Estimates, from a fitted model

Columns: ML-estimated bulk modulus [GPa]; ML-estimated Hill shear modulus [GPa]; ML-estimated total thermal conductivity [W/(cm K)]; ML-estimated Debye temperature θ_D [K]
Ni0.05B12.95C2 (R-3m): 230 150 0.64 1262
NaZn$_2$F$_5$: 62 28 0.0282 377
TmO$_2$: 180 80 0.052 418
SnTe$_3$: 27 13 0.0362 149
calcium hydride fluoride: 62 39 0.0496 524
ErPbAu$_2$: 100 21 0.224 143
MnN$_2$: 100 57 0.155 490
KGaSi$_2$O$_6$: 75 48 0.0383 533
RbMg3F7: 64 38 0.0313 475
SrHfTeO$_6$: 100 50 0.0455 382
iridium(III) selenide: 130 64 0.068 281
TaC$_6$: 210 160 0.51 644
KYCrAgO$_4$: 110 54 0.0224 407
CuNiO$_3$: 140 61 0.080 460
arsenic trifluoride: 9 7.0 0.0129 186
Zr2Dy2S7: 80 41 0.0106 316
HfO$_4$: 110 55 0.0461 394
V$_2$Cu$_3$O$_{7.84}$Se$_{0.16}$: 59 33 0.0214 386
Mg0.77Fe0.23O: 160 110 0.103 773
Sr2MgZn2(BiO4)2: 80 41 0.0133 327
OF: 4.5 4.2 0.0227 160
Hf$_{0.6}$Zr$_{0.4}$C$_{0.97}$: 230 180 0.337 604
RbCoSi3O8: 58 30 0.0260 423
Na$_{0.01}$Ni$_{0.99}$O (#225): 190 90 0.252 595